Machine-learning estimates, not calculations

Calculations on In occupying one Ga site and substitutional Sc on the Ga site side by side in InGaZnO4 (space group P2/m) (an ordered alloy) with ML-HSE06 (remark: shallow levels aren't counted) yield an energy of the +1/0 transition above the valence band top of 0.1 eV.

With estimated HSE06, we obtain for B on the Zr sublattice and a single Sn atom replacing Si side by side in zircon-type ZrSiO4 (remark: shallow levels aren't counted) a location of ε(-1/-3) above the valence band edge of 5.69 eV.

With ML-HSE06, we obtain for substitutional F on the O site directly beside a single Br atom replacing O in α-quartz SiO2 (remark: shallow levels aren't counted) an energy of the +2/0 transition above the valence band top of 3.68 eV.

Calculations on one Zr atom in place of a host O atom as a nearest neighbour of one La atom in place of a host Zr atom in monoclinic ZrO2 with ML-predicted HSE06 (remark: shallow levels aren't counted) yield a thermodynamic +5/+3 level above the valence band of 2.36 eV.

With estimated HSE06, we obtain for the 1NN complex of Si on the Hf sublattice with Zn at a site normally held by Hf in Hf0.5Zr0.5O2 in hafnia's polar orthorhombic form, with Hf and Zr in alternate (001) planes (remark: shallow levels aren't counted) a +2/+1 thermodynamic level (from VBM) of 0.39 eV.

With ML-predicted HSE06, we obtain for a complex of Al occupying one Si site and a single Fe interstitial at nearest-neighbour separation in β-Si3N4 (space group P63/m) (remark: shallow levels aren't counted) a thermodynamic charge transition level (+1/0) from the valence band of 1.22 eV.

Calculations on one Sn atom in place of a host Al atom immediately neighbouring Zn occupying one Al site in α-Al2O3 with estimated HSE06 (remark: shallow levels aren't counted) yield a +1/0 thermodynamic level (from VBM) of 0.5 eV.

With estimated HSE06, we obtain for the nearest-neighbour configuration of the Cl_i defect and Ag at a site normally held by C in diamond (remark: shallow levels aren't counted) a thermodynamic charge transition level (0/-1) from the valence band of 2.47 eV.